RT ML-estimated total thermal conductivity of Nb7Se12 (C2/m, no. 12): 9.8 W/(m K)
RT ML-estimated volume per atom V₀ of NaErW2S8: 22.9 Å³/atom